ML-r2SCAN+rVV10 gives Ni2Sb (P-62m) a V/N of 13.8 A^3/atom.